# Approximate values from a learned model for materials that may not exist (not first-principles results)

KSi3P2 (C2/m), at a temperature of 300 K | ML-r2SCAN+rVV10 | phonon thermal conductivity of the isotopically pure crystal: 5.5 W/mK
RbUSbO6 (P41), temperature: 300 | ML-r²SCAN | κ_L (avg., isotopically pure, 300 K, r2SCAN-BTE): 1.23 W/mK
X1-LSO, at a temperature of 300 K | ML-r²SCAN | phonon thermal conductivity of the isotopically pure crystal: 3.3 W/mK
Sc3AsO6 (R-3) | ML-r²SCAN | κ_L (avg., isotopically pure, 300 K, r2SCAN-BTE): 5.9 W/mK
ordered Ga0.5Sc0.5N (P3m1) | ML-r²SCAN | κ_L (avg., isotopically pure, 300 K, r2SCAN-BTE): 40 W/mK
Gd8Ga7BO24 (Pmmm), at 300 K | ML-r²SCAN | phonon thermal conductivity of the isotopically pure crystal: 3.4 W/mK
RaGeB2Se6 (P42/mmc), at a temperature of 300 K | ML-r²SCAN | phonon thermal conductivity of the isotopically pure crystal: 1.02 W/mK
Mg3PN (Pm-3m) | ML-r2SCAN+rVV10 | κ_L (avg., isotopically pure, 300 K, r2SCAN-BTE): 10.6 W/mK
Ba2Y(CO3)2F3 (Pbcn), at a temperature of 300 K | ML-r²SCAN | phonon thermal conductivity of the isotopically pure crystal: 1.53 W/mK
Ca4GeP4 (P42/nmc), at 300 K | ML-r²SCAN | phonon thermal conductivity of the isotopically pure crystal: 4.0 W/mK
AgCuZnF6 (C2/c), at a temperature of 300 K | ML-r2SCAN+U | phonon thermal conductivity of the isotopically pure crystal: 2.21 W/mK
AlTaO4 (Imma), at 300 K | ML-r2SCAN+U | phonon thermal conductivity of the isotopically pure crystal: 15.4 W/mK
BaMnGe2O6 (C2/c), at a temperature of 300 K | ML-r2SCAN+U | phonon thermal conductivity of the isotopically pure crystal: 3.8 W/mK
Ca5In2Te6 (R-3m) | ML-r²SCAN | κ_L (avg., isotopically pure, 300 K, r2SCAN-BTE): 1.81 W/mK
LiAcFeH6 (F-43m), temperature: 300 | ML-r²SCAN | κ_L (avg., isotopically pure, 300 K, r2SCAN-BTE): 3.7 W/mK
AgCd2GaO4 (I-42m), at a temperature of 300 K | ML-r²SCAN | phonon thermal conductivity of the isotopically pure crystal: 1.13 W/mK
Y7Te6As3Pd5 (P-421m), at 300 K | ML-r²SCAN | phonon thermal conductivity of the isotopically pure crystal: 1.18 W/mK
Zn3MoN4 (C2/m), at a temperature of 300 K | ML-r²SCAN | phonon thermal conductivity of the isotopically pure crystal: 12.4 W/mK
Cu2PdGeSe2S2 (Pmn21), at a temperature of 300 K | ML-r²SCAN | phonon thermal conductivity of the isotopically pure crystal: 4.2 W/mK
CoLaO3 (P6322) | ML-r²SCAN | κ_L (avg., isotopically pure, 300 K, r2SCAN-BTE): 5.5 W/mK
FeSe (I4/mmm), at 300 K | ML-r2SCAN+rVV10 | phonon thermal conductivity of the isotopically pure crystal: 5.6 W/mK
Ge3TiO8 (P1), at a temperature of 300 K | ML-r²SCAN | phonon thermal conductivity of the isotopically pure crystal: 6.2 W/mK
Sr2InSiP (P3c1), at a temperature of 300 K | ML-r2SCAN+rVV10 | phonon thermal conductivity of the isotopically pure crystal: 3.05 W/mK
MgAlInGa6Se12 (P1) | ML-r2SCAN+rVV10 | κ_L (avg., isotopically pure, 300 K, r2SCAN-BTE): 0.90 W/mK
CuGaAuO4 (P21/m), at 300 K | ML-r²SCAN | phonon thermal conductivity of the isotopically pure crystal: 12.0 W/mK
Zr6Nb9In3O20 (P6/mmm), at 300 K | ML-r²SCAN | phonon thermal conductivity of the isotopically pure crystal: 6.2 W/mK
NaBi3O2(AsO4)2 (Pccm), at a temperature of 300 K | ML-r²SCAN | phonon thermal conductivity of the isotopically pure crystal: 1.19 W/mK
CaBi2ZrS6 (P21/c), at a temperature of 300 K | ML-r²SCAN | phonon thermal conductivity of the isotopically pure crystal: 1.20 W/mK
NaAs4N7 (Pnma), at a temperature of 300 K | ML-r²SCAN | phonon thermal conductivity of the isotopically pure crystal: 6.2 W/mK
PrMg2TlSe5 (Cc) | ML-r2SCAN+rVV10 | κ_L (avg., isotopically pure, 300 K, r2SCAN-BTE): 0.65 W/mK
Nd2AlS3N (I4mm), at a temperature of 300 K | ML-r²SCAN | phonon thermal conductivity of the isotopically pure crystal: 3.5 W/mK
AgUSe3 (R-3), at 300 K | ML-r²SCAN | phonon thermal conductivity of the isotopically pure crystal: 0.74 W/mK